Estimated by a model fitted to DFT

estimated HSE06 run on 4H-SiC in P63mc, Al on C's site next to interstitial F (remark: shallow levels aren't counted) finished: ε(0/-1) measured down from the conduction band edge = 1.54 eV
ML-estimated r2SCAN run on Si, interstitially diffusing Sb [+3], diamond-cubic finished: diffusion barrier = 1.53 eV
ML-predicted HSE06 run on HfO2 in Pca21, substitutional O on the Hf site and the Si_Hf substitutional defect side by side finished: binding energy in the neutral charge state = 1.06 eV
ML-predicted HSE06 run on α-Al2O3, Be_Al-C_i complex (remark: shallow levels aren't counted) finished: energy of the -1/-2 transition above the valence band top = 5.96 eV